Machine-learning estimates, not calculations

Task: estimate the surrogate r2SCAN+rVV10 result for emplectite BiCuS₂ (001) with a PbFCl-type BaHBr (001) overlayer.
Answer: work of interfacial separation 0.29 J m⁻²

Q: What does surrogate r2SCAN+rVV10 give for Fm-3m Pb(100) on Fm-3m VH2(111)?
A: The work of interfacial separation is 1 J m⁻².

Q: What does surrogate r2SCAN+rVV10 give for a Pt (111) coating on N-terminated Ti₃AlN (001) (remark: this method has passed no lab check, and failed one on pairs that react)?
A: The work of separation (WoS) is 4.47 J m⁻².

Q: What does surrogate r2SCAN+rVV10 give for R-3m Ti5Al2C3(0001) on Pmmn Cu3Al(100)?
A: The work of interfacial separation is 4.09 J m⁻².